Estimates for ideal, clean interfaces

At the ML-predicted r²SCAN+rVV10 level, P3121 BeF2(10-10) on R-3m Bi4Te3(10-14) shows a work of separation per unit area of 0.57 J m-2.
According to ML-predicted r²SCAN+rVV10, P63/mmc Pt2B(0001) on Fddd TiGe2(111) has a work of separation per unit area of 2.51 J m-2.
According to ML-predicted r²SCAN+rVV10, the LiGaO2(100) (β-NaFeO2 structure)–TiAl(101) interface (remark: this method failed a lab check: a work of adhesion's change between two substrates) has an interface separation energy of 2.45 J m-2.
At the ML-predicted r²SCAN+rVV10 level, a hexagonal MoTe2(0001)/trigonal Pr2O2S(0001) junction shows a work of separation per unit area of 0.34 J m-2.
According to ML-predicted r²SCAN+rVV10, a cubic LaSn3(100)/cubic Yb(111) junction has a work of separation per unit area of 2.04 J m-2.
At the ML-predicted r²SCAN+rVV10 level, an orthorhombic ZrGe2(001)/hexagonal Hf(10-10) junction shows a work of separation per unit area of 3.24 J m-2.
According to ML-predicted r²SCAN+rVV10, a trigonal Te(10-10)/trigonal Hf2N2S(0001) junction has a work of separation per unit area of 0.43 J m-2.
According to ML-predicted r²SCAN+rVV10, Fd-3m YPt2(111) on C2/c Ta2O5(100) (remark: this method failed a lab check: work of separation) has a work of separation per unit area of 2.28 J m-2.
At the ML-predicted r²SCAN+rVV10 level, a hexagonal Nb3S4(11-20)/hexagonal Nb3Se4(11-20) junction shows a work of separation per unit area of 2.15 J m-2.
According to ML-predicted r²SCAN+rVV10, a hexagonal WSe2(0001)/cubic GaN(110) junction has a work of separation per unit area of 0.41 J m-2.
According to ML-predicted r²SCAN+rVV10, a tetragonal MnF2(110)/cubic Rb2PtCl6(110) junction has a work of separation per unit area of 0.36 J m-2.
According to ML-predicted r²SCAN+rVV10, a rhombohedral NiS(11-20)/L10 NbIr(101) junction has a work of separation per unit area of 3.05 J m-2.
At the ML-predicted r²SCAN+rVV10 level, a L12 NbRh3(110)/rock-salt TbAs(100) junction shows a work of separation per unit area of 2.85 J m-2.
At the ML-predicted r²SCAN+rVV10 level, a hexagonal Nd(0001)/orthorhombic VB(001) junction shows a work of separation per unit area of 3.39 J m-2.
At the ML-predicted r²SCAN+rVV10 level, a cubic TaIr3(110)/rock-salt InTe(111) junction shows a work of separation per unit area of 2.73 J m-2.
At the ML-predicted r²SCAN+rVV10 level, I4/m Hf5Te4(110) on Pm-3m TbMg(100) shows a work of separation per unit area of 1.85 J m-2.
At the ML-predicted r²SCAN+rVV10 level, a zinc-blende ZnTe(110)/rhombohedral NaRhO2(10-14) junction shows a work of separation per unit area of 1 J m-2.
According to ML-predicted r²SCAN+rVV10, an anti-ThCr2Si2-type Gd2BiO2(001)/tetragonal PtS(101) junction (remark: this method failed a lab check: work of separation) has a work of separation per unit area of 3.01 J m-2.
At the ML-predicted r²SCAN+rVV10 level, Pnma NiGe(101) on Pnnm CuSe2(010) shows a work of separation per unit area of 1.5 J m-2.
According to ML-predicted r²SCAN+rVV10, Ag(111) on La-ended La2SiO5(010) (X1 oxyorthosilicate structure) (remark: this method failed a lab check: a work of adhesion's change between two substrates) has an interface separation energy of 0.88 J m-2.
At the ML-predicted r²SCAN+rVV10 level, a cubic TiRu(111)/zinc-blende AlSb(111)B junction (remark: this method failed a lab check: work of separation) shows a work of separation per unit area of 3.83 J m-2.
According to ML-predicted r²SCAN+rVV10, I-42d CuAlTe2(110) on P42/mnm MgF2(101) has a work of separation per unit area of 0.35 J m-2.
At the ML-predicted r²SCAN+rVV10 level, a CdSb-type ZnAs(010)/tetragonal MgF2(100) junction shows a work of separation per unit area of 0.52 J m-2.
According to ML-predicted r²SCAN+rVV10, Pm-3m HfRu(111) on R-3m YOF(01-12) (remark: this method failed a lab check: work of separation) has a work of separation per unit area of 1.57 J m-2.